# Output of a DFT surrogate for real and hypothetical materials

We ran ML-r2SCAN+rVV10 on Ca₆(BrO)₂(O₂)₅ in P1̄ and found that its stiffness matrix element C12 is 62 GPa.
When LaTa₃Ga₃Ni₂₄ in F4̄3m is calculated with ML-r2SCAN meta-GGA, the stiffness matrix element C12 is 161 GPa.
We ran ML-r2SCAN+rVV10 on Sr₆Bi₃O in Cmc2₁ and found that its stiffness matrix element C12 is 22 GPa.
We ran ML-r2SCAN meta-GGA on Y₄MgO₇ in Cm and found that its stiffness matrix element C12 is 103 GPa.
When Ba₆CuIn₂Ir in C2/m is calculated with ML-r2SCAN meta-GGA, the stiffness matrix element C12 is 13 GPa.
We ran ML-r2SCAN meta-GGA on Ba₅SrZn₄ in P4/mmm and found that its stiffness matrix element C12 is 9 GPa.
We ran ML-r2SCAN meta-GGA on Ca₂YPt in Amm2 and found that its stiffness matrix element C12 is 28 GPa.
When CuAs₂ in P2₁/c is calculated with ML-r2SCAN meta-GGA, the stiffness matrix element C12 is 50 GPa.
When ScGa₆Co₆Sn₆C₃ in I4₁/a is calculated with ML-r2SCAN meta-GGA, the stiffness matrix element C12 is 67 GPa.
When Sb₁₇W₃O₃₄ in P1 is calculated with ML-r2SCAN+U, the stiffness matrix element C12 is 14 GPa.
When Bi₂SbSe₃ in P3̄m1 is calculated with ML-r2SCAN+rVV10, the stiffness matrix element C12 is 28 GPa.
When NH4AcHP3O10 in P-1 is calculated with ML-r2SCAN+rVV10, the stiffness matrix element C12 is 29 GPa.